Machine-learning estimates, not calculations

[estimated r2SCAN+rVV10] CsCl-type SmRh(110)/orthorhombic RuSb2(010) (remark: this method failed a lab check: work of separation): work of separation (WoS) = 2.1 J/m²
[estimated r2SCAN+rVV10] cubic CdTe(111)A/rhombohedral NiCl2(0001): work of separation (WoS) = 0.3 J/m²
[estimated r2SCAN+rVV10] orthorhombic FeAl3Si2(110)/rhombohedral TlBiTe2(01-12) (remark: this method failed a lab check: work of separation): work of separation (WoS) = 1 J/m²
[estimated r2SCAN+rVV10] fluorite-type PtIn2(111)/tetragonal TiAl3(001): work of separation (WoS) = 2.3 J/m²
[estimated r2SCAN+rVV10] tetragonal Zr2Si(211)/cubic MgAu(110): work of separation (WoS) = 2.4 J/m²
[estimated r2SCAN+rVV10] cubic ScS(100)/monoclinic Sr2Ru3O10(100): work of separation (WoS) = 3.3 J/m²
[estimated r2SCAN+rVV10] P-3m1 PtTe2(0001) on P63/mmc Co(10-10): work of separation (WoS) = 1.7 J/m²
[estimated r2SCAN+rVV10] fcc Au(111)/MAX-phase Zr2InN(0001): work of separation (WoS) = 3.8 J/m²
[estimated r2SCAN+rVV10] Ir(111) on KMgF3(110) (cubic perovskite structure) (remark: this method failed a lab check: a work of adhesion's change between two substrates): interfacial cleavage energy = 0.5 J/m²
[estimated r2SCAN+rVV10] Pnma Ir3Si4(100) on R-3m LaCuO2(01-12) (remark: this method failed a lab check: work of separation): work of separation (WoS) = 2.4 J/m²
[estimated r2SCAN+rVV10] Be(0001)/YSi(010) stack (remark: this method has passed no lab check, and failed one on pairs that react): interfacial cleavage energy = 2.2 J/m²
[estimated r2SCAN+rVV10] fcc Pt(110)/hexagonal ZrB2(0001): work of separation (WoS) = 6.3 J/m²
[estimated r2SCAN+rVV10] Ce(111)/LaGaO3(120) stack (remark: this method failed a lab check: a work of adhesion's change between two substrates): interfacial cleavage energy = 2.5 J/m²
[estimated r2SCAN+rVV10] tetragonal CoPt(101)/tetragonal Nb3B2(111): work of separation (WoS) = 4.6 J/m²
[estimated r2SCAN+rVV10] I4/m Nb5Se4(100) on P42/mmc PtS(001) (remark: this method failed a lab check: work of separation): work of separation (WoS) = 1.1 J/m²
[estimated r2SCAN+rVV10] C15 YNi2(100)/hexagonal NiSb(10-10): work of separation (WoS) = 2.6 J/m²
[estimated r2SCAN+rVV10] P6/mmm ZrB2(10-11) on Fddd RuGa2(001) (remark: this method failed a lab check: work of separation): work of separation (WoS) = 3.1 J/m²
[estimated r2SCAN+rVV10] P63/mcm Ti5Si3(10-11) on Fdd2 Ag2O3(110) (remark: this method failed a lab check: work of separation): work of separation (WoS) = 8.3 J/m²
[estimated r2SCAN+rVV10] trigonal Ta2C(0001)/cubic Na2Se(110) (remark: this method failed a lab check: work of separation): work of separation (WoS) = 1.3 J/m²
[estimated r2SCAN+rVV10] orthorhombic Ru5Si3(010)/orthorhombic BaAg2(011): work of separation (WoS) = 2.1 J/m²
[estimated r2SCAN+rVV10] cubic ScAl3(111)/cubic SrTl(110): work of separation (WoS) = 1.5 J/m²
[estimated r2SCAN+rVV10] orthorhombic SrRuO3(010)/tetragonal Ta2B(001): work of separation (WoS) = 6.6 J/m²
[estimated r2SCAN+rVV10] cubic TbHg(110)/monoclinic InTaO4(110) (remark: this method failed a lab check: work of separation): work of separation (WoS) = 2.7 J/m²
[estimated r2SCAN+rVV10] orthorhombic YGe3(010)/tetragonal Y2BiO2(001): work of separation (WoS) = 3.2 J/m²
[estimated r2SCAN+rVV10] antifluorite Ir2P(100)/body-centered tetragonal In(001): work of separation (WoS) = 3.5 J/m²
[estimated r2SCAN+rVV10] Pb(111)/Zr-ended SrZrO3(101) stack (remark: this method failed a lab check: a work of adhesion's change between two substrates): interfacial cleavage energy = 0.6 J/m²
[estimated r2SCAN+rVV10] cubic PtAl(100)/tetragonal MoSi2(001): work of separation (WoS) = 2.7 J/m²
[estimated r2SCAN+rVV10] P-4m2 AlGaAs2(100) [zincblende (110)] on Fm-3m MgSe(100): work of separation (WoS) = 0.7 J/m²
[estimated r2SCAN+rVV10] orthorhombic VB(010)/cubic ScPt3(100): work of separation (WoS) = 5 J/m²
[estimated r2SCAN+rVV10] tetragonal TaMoN(001)/orthorhombic Cr3C2(001): work of separation (WoS) = 2.8 J/m²
[estimated r2SCAN+rVV10] P-3m1 Ti2O(0001) on Fm-3m Li3Sb(111) (remark: this method failed a lab check: work of separation): work of separation (WoS) = 1.5 J/m²
[estimated r2SCAN+rVV10] cubic LaTe(100)/rhombohedral NaErS2(0001) (remark: this method failed a lab check: work of separation): work of separation (WoS) = 0.7 J/m²